Rough figures, taken from calculations and perturbed at random

Calculations on migration of the B_Al–Vac_Al pair in wurtzite aluminum nitride (3- charge state) with approximate r²SCAN yield an energy barrier for migration within the (0 0 1) plane of 1.91 eV.

With approximate HSE, we obtain for potassium diffusing interstitially in wurtzite beryllium oxide (1+ charge state) an energy barrier for migration within the (0 0 1) plane of 1.46 eV.

With approximate r²SCAN, we obtain for Zr migration by the interstitial mechanism in CdTe (space group F-43m) (zinc-blende, charge +4) an energy barrier for three-dimensional migration of 1.5 eV.

Calculations on silicon diffusing interstitially in zinc-blende ZnSe (neutral charge state) with approximate HSE yield an energy barrier for three-dimensional migration of 0.85 eV.

With approximate r²SCAN, we obtain for Al migration by the interstitial mechanism in BN (space group P63/mmc) (hexagonal, charge +1) an energy barrier for migration within the (0 0 1) plane of 0.03 eV.

Calculations on hafnium diffusing interstitially in tetragonal strontium titanate (4+ charge state) with approximate r²SCAN yield an energy barrier for three-dimensional migration of 3.38 eV.

Calculations on argon diffusing interstitially in wurtzite gallium nitride (neutral charge state) with approximate HSE yield an energy barrier for migration within the (0 0 1) plane of 1.1 eV.

Calculations on migration of the B_La–Vac_La pair in hexagonal lanthanum oxide (3- charge state) with approximate r²SCAN yield an energy barrier for migration within the (0 0 1) plane of 1.77 eV.

Calculations on Ge migration by the interstitial mechanism in In2O3 (space group Ia-3) (bixbyite, charge +2) with approximate r²SCAN yield an energy barrier for three-dimensional migration of 0.82 eV.

With approximate r²SCAN, we obtain for migration of the N_S–Vac_S pair in bulk 2H-molybdenum disulfide (1+ charge state) (remark: In r2SCAN, at the highest saddle, a mostly empty level lies below the host's valence edge, so the defect may not quite hold this charge there) an energy barrier for migration within the (0 0 1) plane of 3.61 eV.

Calculations on molybdenum diffusing interstitially in wurtzite zinc oxide (3+ charge state, unpaired electrons: 3) with approximate HSE (remark: In r2SCAN a form with the displaced host atom further from the guest, or the host further rearranged, lies up to 0.2 eV below the lowest compact form) yield an energy barrier for migration within the (0 0 1) plane of 1.09 eV.

With approximate r²SCAN, we obtain for gold diffusing interstitially in rhombohedral lanthanum aluminate (3+ charge state) an energy barrier for three-dimensional migration of 2.88 eV.

Calculations on tin diffusing interstitially in garnet YAG (4+ charge state) with approximate HSE (remark: r2SCAN's barrier changed by -0.30 eV from the smaller supercell to the larger, so it may not be converged in the cell's size; In r2SCAN a form with the displaced host atom further from the guest, or the host further rearranged, lies up to 0.2 eV below the lowest compact form) yield an energy barrier for three-dimensional migration of 1.94 eV.

Calculations on Mg migration by the interstitial mechanism in ZnTe (space group F-43m) (zinc-blende, charge +2) with approximate r²SCAN yield an energy barrier for three-dimensional migration of 0.78 eV.

With approximate HSE, we obtain for manganese diffusing interstitially in rhombohedral lithium tantalate (2+ charge state, unpaired electrons: 5) an energy barrier for three-dimensional migration of 2.34 eV.

Calculations on hydrogen diffusing interstitially in 3C-silicon carbide (1- charge state) with approximate r²SCAN (remark: The final single points moved r2SCAN's barrier by -0.21 eV, so it depends on the k-points, or on which electronic state a run finds; At the lowest form or the saddle a carrier is only weakly bound, and spreads over much of the supercell) yield an energy barrier for three-dimensional migration of 1.21 eV.